Surrogate-model predictions

{"compound": "GaP", "space_group": "F-43m", "system": "Ta(i) with charge +5, zinc-blende", "method": "ML-predicted r2SCAN", "migration enthalpy [eV]": 2.58}
{"compound": "monoclinic HfO2", "system": "N on O's site next to Se on O's site", "method": "ML-HSE06", "remark": "shallow levels aren't counted", "+5/+3 level relative to the VBM [eV]": 1.17}
{"compound": "cuprite Cu2O", "system": "As substituting for Cu and a single Si atom replacing O side by side", "method": "estimated HSE06", "binding energy of the complex formed via As_Cu(0) + Si_O(0) → As_Cu–Si_O(0) [eV]": 0.87}
{"compound": "ZrSiO4", "space_group": "I41/amd", "system": "Cd on Zr's site next to a vacancy of Si", "method": "surrogate HSE06", "binding energy with the Fermi level at mid-gap [eV]": -1.08}
{"compound": "monoclinic ZrO2", "system": "substitutional Ag on the Zr sublattice paired with substitutional Sc on the Zr sublattice", "method": "ML-estimated HSE06", "neutral complex dissociation energy [eV]": 0.81}
{"compound": "HfZrO4", "space_group": "Pc", "system": "S_O-Ti_Hf complex, an ordered alloy", "method": "ML-estimated HSE06", "binding energy for E_F pinned at the host's own trapped hole's level [eV]": 0.88}
{"compound": "GaN", "space_group": "P63mc", "system": "P migration by the interstitial mechanism, wurtzite, charge +1", "method": "estimated r2SCAN", "migration energy [eV]": 1.2}
{"compound": "InGaZnO4", "space_group": "P2/m", "system": "Mg_In-Sc_Ga pair, an ordered alloy", "method": "surrogate HSE06", "remark": "shallow levels aren't counted", "+1/0 charge-state transition energy above the VBM [eV]": 0.16}
{"compound": "β-Ga2O3", "space_group": "C2/m", "system": "Ti occupying one Ga site and an interstitial Be atom side by side", "method": "estimated HSE06", "remark": "shallow levels aren't counted", "transition level above valence band (+3/+2) [eV]": 2.74}
{"compound": "InP", "system": "W(i) with charge +1, zinc-blende", "method": "ML-HSE06", "migration enthalpy [eV]": 1.16}
{"compound": "wurtzite AlN", "system": "Ca_Al-Cr_i pair", "method": "ML-HSE06", "remark": "shallow levels aren't counted", "+2/+1 level relative to the VBM [eV]": 1.02}
{"compound": "alpha-Al2O3", "space_group": "R-3c", "system": "Li_Al-O_i complex", "method": "ML-predicted HSE06", "remark": "shallow levels aren't counted", "charge transition level (-1/-2) below the conduction band minimum [eV]": 5.66}
{"compound": "CaF2", "space_group": "Fm-3m", "system": "Mo on the Ca site next to a Ca vacancy", "method": "ML-estimated HSE06", "energy lowering upon pairing, Mo_Ca(+2) + v_Ca(-2) → Mo_Ca–v_Ca(0) [eV]": 1.71}
{"compound": "zinc-blende SiGe", "space_group": "F-43m", "system": "Bi in place of one Si atom paired with Sb replacing a Si atom, an ordered alloy", "method": "surrogate HSE06", "reaction energy gain for Bi_Si(+1) + Sb_Si(+1) → Bi_Si–Sb_Si(+2) [eV]": -0.33}
{"compound": "diamond cubic Si", "system": "extra, interstitial Cl atom beside an Au_Si substitution", "method": "ML-predicted HSE06", "remark": "shallow levels aren't counted", "ε(+2/+1) referenced to the valence band edge [eV]": 0.01}
{"compound": "rutile TiO2", "system": "Hf on the Ti site next to Si at an O site", "method": "ML-estimated HSE06", "neutral-state association energy [eV]": -0.11}
{"compound": "molybdenite (MoS2)", "space_group": "P63/mmc", "system": "Ge at a Mo site next to P substituting for Mo", "method": "ML-predicted HSE06", "remark": "shallow levels aren't counted", "(-1/-2) level measured from the valence band maximum [eV]": 0.7}
{"compound": "Si3N4", "space_group": "P63/m", "system": "migration of interstitial Sb, β-phase, charge -1", "method": "ML-predicted r2SCAN", "migration energy [eV]": 0.3}
{"compound": "diamond", "system": "arsenic replacing a carbon atom next to a sodium atom occupying a carbon site", "method": "ML-HSE06", "remark": "shallow levels aren't counted", "+2/+1 charge-state transition energy above the VBM [eV]": 0.02}
{"compound": "zinc-blende GaSb", "space_group": "F-43m", "system": "Cl_Sb-S_Sb pair", "method": "estimated HSE06", "remark": "shallow levels aren't counted", "+3/+2 ionization level above the VBM [eV]": 0.11}
{"compound": "α-quartz SiO2", "space_group": "P3221", "system": "Ga atom occupying a Si site paired with substitutional Sn on the Si sublattice", "method": "surrogate HSE06", "remark": "shallow levels aren't counted", "E(-1/-2) − E_VBM [eV]": 7.29}
{"compound": "bixbyite In2O3", "system": "Pd_int(+4)", "method": "ML-predicted r2SCAN", "migration barrier [eV]": 1.75}
{"compound": "diamond-cubic Ge", "space_group": "Fd-3m", "system": "Si_Ge-Be_i pair", "method": "estimated HSE06", "stabilization energy of the pair in Si_Ge(0) + Be_i(0) → Si_Ge–Be_i(0) [eV]": 0.26}
{"compound": "wurtzite ZnO", "system": "substitutional tantalum on the zinc sublattice beside carbon replacing an oxygen atom", "method": "ML-estimated HSE06", "fixed-charge binding energy (q = +1) [eV]": 2.12}